Calculated results with some random noise added

With approximate HSE06 hybrid DFT, we obtain for the complex formed by Sn at the Hf position and Ta at the Hf position in monoclinic HfO2 (remark: some electrons of Sn_Hf–Ta_Hf(-2) may be the host's own) a binding energy of the complex for Sn_Hf′′ + Ta_Hf^× → (Sn_Hf-Ta_Hf)′′ (isolated defects minus complex) of 0.08 eV.